## CaTi2NiBi2O9 [P-1]
ML-r2SCAN meta-GGA results
static dielectric constant κ: 53.4